Estimates for ideal, clean interfaces

compound; method; remark; work of separation [J/m2]
La(111) on an Al-terminated Ta2AlC(0001) substrate; ML-predicted r2SCAN+rVV10; this method has passed no lab check, and failed one on pairs that react; 2.54
YPt3(100) [Pm-3m]/YB6(111) [Pm-3m] interface; ML-predicted r2SCAN+rVV10; -; 3.34
SrPd2(111) [Fd-3m]/Ti2N(110) [P42/mnm] interface; ML-predicted r2SCAN+rVV10; -; 2.56
NbIr(101) [P4/mmm]/AlGaAs2(112) [P-4m2] [zincblende (110)] interface; ML-predicted r2SCAN+rVV10; this method failed a lab check: work of separation; 2.38
Pd16S7(110) [I-43m]/HfRu(110) [Pm-3m] interface; ML-predicted r2SCAN+rVV10; -; 3.72
HfH2(101) [I4/mmm]/K2MgH4(001) [I4/mmm] interface; ML-predicted r2SCAN+rVV10; this method failed a lab check: work of separation; 0.58
LiPd(0001) [P-6m2]/Bi4Se3(0001) [R-3m] interface; ML-predicted r2SCAN+rVV10; -; 1.45
Ni5Ge3(110) [C2]/Ag2ZnSiO4(010) [Pc] interface; ML-predicted r2SCAN+rVV10; this method failed a lab check: work of separation; 1.75
KAs(010) [P212121]/HfSiO4(100) [I41/amd] interface; ML-predicted r2SCAN+rVV10; -; 0.55
V(110) on a baddeleyite-structured ZrO2(111) substrate; ML-predicted r2SCAN+rVV10; this method failed a lab check: a work of adhesion's change between two substrates; 2.5
P63/mmc Tl(0001) on I4/mmm Y2BiO2(001); ML-predicted r2SCAN+rVV10; -; 1.72
Cu(111) [Fm-3m]/Al4C3(0001) [R-3m] interface; ML-predicted r2SCAN+rVV10; this method failed a lab check: work of separation; 1.63
LuS(100) [Fm-3m]/LaMg3(100) [Fm-3m] interface; ML-predicted r2SCAN+rVV10; -; 1.36
Bi2O2Se(112) [I4/mmm]/BiOCl(001) [P4/nmm] interface; ML-predicted r2SCAN+rVV10; -; 0.31
IrO2(100) [P42/mnm]/Y2C(10-14) [R-3m] interface; ML-predicted r2SCAN+rVV10; -; 4.27
Pt(111) on a MoSi2(001) substrate; ML-predicted r2SCAN+rVV10; this method has passed no lab check, and failed one on pairs that react; 4.86
Pt3Ge2(100) [Pnma]/BiO2(111) [C2/c] interface; ML-predicted r2SCAN+rVV10; this method failed a lab check: work of separation; 2.38
Hf3AlN(010) [Cmcm]/LaPt2(110) [Fd-3m] interface; ML-predicted r2SCAN+rVV10; -; 4.17
P63mc CdBr2(0001) on Pnma BaCu2Se2(101); ML-predicted r2SCAN+rVV10; -; 0.36
Bi(0001) [R-3m]/ZrPtGe(100) [Pnma] interface; ML-predicted r2SCAN+rVV10; -; 2.12
I4/mcm Fe2B(001) on P-3m1 CaCd2P2(0001); ML-predicted r2SCAN+rVV10; this method failed a lab check: work of separation; 1.91
PdSb2(100) [Pa-3]/Sr2Nb5O9(001) [P4/mmm] interface; ML-predicted r2SCAN+rVV10; -; 1.12
CuS(0001) [P63/mmc]/Ca4As2O(001) [I4/mmm] interface; ML-predicted r2SCAN+rVV10; this method failed a lab check: work of separation; 1.19
KAuO2(010) [Pmmm]/XeF2(101) [I4/mmm] interface; ML-predicted r2SCAN+rVV10; -; 0.21